Formula & Space group & System & Method & Remark & Result \\
\hline
paraelectric K2SeO4 & - & - & ML-r²SCAN & - & ionic permittivity 4.31 \\
WO3 & P-1 & Cl_{O} center, in the growth that favours it most & ML-r2SCAN with HSE06 band edges & further charges may be stable & formation energy with Fermi level at valence band top (charge +1) -1.64 eV \\
P2Te2Se & R-3m & - & ML-r2SCAN+rVV10 and r2SCAN & - & strongest infrared line 66 cm-1 \\
YAu2Zn & Pnma & - & ML-r²SCAN & - & formation energy with spin-orbit coupling -0.74 eV/atom \\
LiNi16Ge15 & Pm & - & ML-r²SCAN & - & magnetic moment 0.000 μB per atom \\
Sr5Ca6Bi6Pd27Rh2 & Amm2 & - & ML-r²SCAN & - & reflectance (650 nm) 56.8 % \\
Cs6BSb3 & P21/m & - & ML-r2SCAN+rVV10 and r2SCAN & - & hole polaron mass 2.29 m_e \\
ZnVSbO6 & P-31c & - & ML-r2SCAN shifted to the HSE06 gap & - & refractive index at 589 nm (across c) 2.66 \\